* AuNiW in Imm2: ML-r2SCAN ρλ along the worst axis 28.2 ×10⁻¹⁶ Ω m²
* Au₁₈Re₃Ga₂₆Ca₂Sr₁₀ in R-3m: ML-r2SCAN ρλ along the worst axis 67 ×10⁻¹⁶ Ω m²
* Tm2Mg9V12Sn3 in P6/mmm: ML-r2SCAN ρλ along the worst axis 50 ×10⁻¹⁶ Ω m²
* WTe₂I in Pmmn: ML-r2SCAN+rVV10 ρλ along the worst axis 243 ×10⁻¹⁶ Ω m²
* Sc2TlS in R-3m: ML-r2SCAN ρλ along the worst axis 27.7 ×10⁻¹⁶ Ω m²
* InZn₅Sr₂ in Cmcm: ML-r2SCAN ρλ along the worst axis 28.3 ×10⁻¹⁶ Ω m²
* Ga₂La₂Si₃ in Cmcm: ML-r2SCAN ρλ along the worst axis 29.3 ×10⁻¹⁶ Ω m²
* Ca8Au2Al in Imm2: ML-r2SCAN ρλ along the worst axis 40.2 ×10⁻¹⁶ Ω m²
* Ti₆Ca₉LiGe₂₅ in Cmmm: ML-r2SCAN ρλ along the worst axis 113 ×10⁻¹⁶ Ω m²
* Ga₂AuIr₂FeTi₂ in P-4m2: ML-r2SCAN ρλ along the worst axis 19.8 ×10⁻¹⁶ Ω m²
* ZnCaSi in P6₃/mmc: ML-r2SCAN ρλ along the worst axis 146 ×10⁻¹⁶ Ω m²
* RuNi₂Ta in Cmcm: ML-r2SCAN ρλ along the worst axis 18.2 ×10⁻¹⁶ Ω m²
* Zn₂Rh₉Mn in P4/mmm: ML-r2SCAN ρλ along the worst axis 13.5 ×10⁻¹⁶ Ω m²
* CoFeTi₆ in I4/mmm: ML-r2SCAN ρλ along the worst axis 17.9 ×10⁻¹⁶ Ω m²
* LiSi2Ge2Pt in P2/c: ML-r2SCAN ρλ along the worst axis 51 ×10⁻¹⁶ Ω m²
* Ga₂Ir₂Sc in P4/mbm: ML-r2SCAN ρλ along the worst axis 16.4 ×10⁻¹⁶ Ω m²